Estimated by a model fitted to DFT

Within ML-estimated HSE06, the rhenium–silicon complex (Re_{Si}–Si_{N}) in β-silicon nitride (remark: shallow levels aren't counted) is found to have an ε(0/+) − E_v of 2.66 eV.

The manganese–manganese complex (Mn_{Hf}–Mn_{Hf}) in hafnium dioxide (space group Pca21, No. 29) was studied in ML-HSE06 (remark: shallow levels aren't counted), where its ε(3-/2-) − E_v equals 3.38 eV.

The nickel–copper complex (Ni_{Zr}–Cu_{i}) in m-zirconium oxide was studied in ML-HSE06 (remark: shallow levels aren't counted), where its ε(+/2+) − E_v equals 0.93 eV.

Within surrogate HSE06, K on Al's site next to interstitial N in wurtzite AlN (space group P63mc) (remark: shallow levels aren't counted) is found to have an ε(2-/-) − E_v of 3.63 eV.